Machine-learning estimates, not calculations

| formula | method | remark | ideal work of separation (W_sep) [J m-2] |
|---|---|---|---|
| Ta3Al2C (100)/TaNi2 (001) interface | surrogate r²SCAN+rVV10 | - | 5.3 |
| Fm-3m Au(111) on P21/c MoO2(10-1) | surrogate r²SCAN+rVV10 | - | 0.7 |
| tin telluride (100)/yttrium oxyfluoride (0001) interface | surrogate r²SCAN+rVV10 | - | 0.3 |
| LaNi2 (111)/strontium oxide (100) interface | surrogate r²SCAN+rVV10 | this method failed a lab check: work of separation | 0.9 |